Machine-learning estimates, not calculations

Task: estimate the estimated HSE06 result for substitutional silicon on the gallium sublattice next to substitutional tin on the gallium sublattice in zinc-blende GaSb in F-43m.
Answer: E_B (neutral) -0.21 eV

Q: What does ML-hybrid DFT (HSE06) give for a native Zn interstitial next to the vanadium interstitial in wurtzite ZnO?
A: The binding energy Eb (vanadium_{i}^• + Zn_{i}^•• + e⁻ -> (vanadium_{i}–Zn_{i})^••, energy released on pairing) is -0.15 eV.

Q: What does surrogate HSE06 give for Re occupying one Mo site in the first coordination shell of the Y_Mo substitutional defect in 2H-MoS2 in P63/mmc?
A: The binding energy (positive if they attract) (between neutral defects) is 1.54 eV.

Task: estimate the ML-HSE06 result for the Na_Ga substitutional defect and one N atom in place of a host O atom side by side in monoclinic Ga2O3.
Answer: energy released by the reaction N_O(0) + Na_Ga(-2) → N_O–Na_Ga(-2) -0.36 eV

Q: What does ML-predicted HSE06 give for one Ga atom in place of a host Zr atom and a single N interstitial on neighbouring sites in monoclinic ZrO2?
A: The binding energy (positive if they attract) (between neutral defects) is 2.81 eV.

Task: estimate the ML-predicted HSE06 result for interstitial Mn next to interstitial N in 4H-SiC.
Answer: binding energy (positive if they attract) (Mn_i(0) + N_i(0) → Mn_i–N_i(0)) 2.38 eV

Task: estimate the estimated HSE06 result for the K_Al-Se_O complex in rhombohedral LaAlO3.
Answer: binding energy of the +2 complex 2.2 eV

Task: estimate the ML-predicted HSE06 result for Sn on Al's site next to interstitial F in corundum (Al2O3).
Answer: binding energy of the complex formed via Sn_Al(+1) + F_i(-1) → Sn_Al–F_i(0) 0.79 eV

Q: What does surrogate HSE06 give for the Cu interstitial adjacent to one Mg atom in place of a host In atom in cubic In2O3?
A: The binding energy (positive if they attract) (Mg_In(0) + Cu_i(+2) → Mg_In–Cu_i(+2)) is 1.3 eV.

Q: What does ML-estimated HSE06 give for the Hf vacancy next to Y on the Hf sublattice in monoclinic HfO2?
A: The binding energy (attraction positive) for Y_Hf(-1) + v_Hf(0) → Y_Hf–v_Hf(-1) is 0.32 eV.

Q: What does ML-predicted HSE06 give for a N atom at an interstitial site beside Sn on the Si site in β-Si3N4?
A: The pair binding energy at total charge -1 is 0.14 eV.

Q: What does ML-HSE06 give for a nearest-neighbor pair of substitutional Si on the As sublattice and a Nb_Ga substitution in zinc-blende GaAs?
A: The charge-neutral pair binding energy is 1.19 eV.

Q: What does estimated HSE06 give for a complex of In replacing a W atom and N replacing a Se atom in 2H-WSe2?
A: The pair binding energy (In_W(0) + N_Se(0) → In_W–N_Se(0)) is 0.41 eV.

Q: What does ML-HSE06 give for one Li atom in an interstitial position as a nearest neighbour of interstitial Fe in diamond cubic Si?
A: The binding energy (positive if they attract) (Fermi level at the conduction band's bottom) is 0.17 eV.

Q: What does surrogate HSE06 give for P on Ge's site next to Pd on Ge's site in diamond-cubic Ge in Fd-3m?
A: The binding energy (positive if they attract) (Fermi level at the valence band's top) is 0.36 eV.

Q: What does estimated HSE06 give for the first-neighbour pair formed by a single Mn atom replacing Hf and a single Li interstitial in Hf0.5Zr0.5O2 in hafnia's polar orthorhombic form, with Hf and Zr in alternate (001) planes?
A: The binding energy (positive if they attract) (between neutral defects) is 3.93 eV.